Neural-network predictions for materials that may not exist

crystal	symmetry	theory	cohesive energy per atom [eV per atom]
Ba4IrCu	P4322	ML-r2SCAN+rVV10	3.5
InWO2	Pbam	ML-DFT (r2SCAN)	5.4
SrGeClF$_3$	P2$_1$3	ML-r2SCAN+rVV10	4.6
NaCr5Te6	P-31m	ML-DFT (r2SCAN)	3.2
BiLa$_2$SrSe$_2$	Pc	ML-DFT (r2SCAN)	4.7
CsLiGa2Te2S2	P-1	ML-r2SCAN+rVV10	3.4
MgLa$_2$O$_4$	Pbcm	ML-r2SCAN+rVV10	6.5
CaYTeSe	R3m	ML-r2SCAN+rVV10	4.9
Mg4IrZr3	P4/mmm	ML-DFT (r2SCAN)	4.1
Nb4InV2O	P-6m2	ML-DFT (r2SCAN)	5.6
Sn$_2$Ta$_7$Zr$_7$P$_8$	P4mm	ML-DFT (r2SCAN)	6.4
Zn$_{21}$Cs$_2$Te$_{22}$	Pm	ML-r2SCAN+rVV10	2.6
C$_{14}$H$_{10}$ZnN$_6$O$_4$	Cc	ML-r2SCAN+rVV10	5.1
NbTaS$_5$	P2$_1$/m	ML-DFT (r2SCAN)	5.2
ScTi2V2BiO12	C2/m	ML-DFT (r2SCAN)	6.1
MoNaAsS$_4$	C2/c	ML-DFT (r2SCAN)	3.7
Rh$_2$Pt$_{36}$MnZr$_9$	R$\bar{3}$	ML-DFT (r2SCAN)	6.5
Ta$_3$N	P$\bar{3}$m1	ML-DFT (r2SCAN)	7.9
InTl$_3$O$_5$	P$\bar{3}$	ML-DFT (r2SCAN)	3.5
Hg2Ni3AgZn4	P-4m2	ML-DFT (r2SCAN)	2.4
RhNiW$_2$B$_2$	Pmn2$_1$	ML-DFT (r2SCAN)	6.8
Sn31NbTe8Se24	R3m	ML-r2SCAN+rVV10	3.5
Re$_2$YSr$_4$O$_{12}$	R$\bar{3}$m	ML-DFT (r2SCAN)	6.0
C$_6$H$_5$HfO$_2$S$_3$	P2$_1$/c	ML-r2SCAN+rVV10	5.2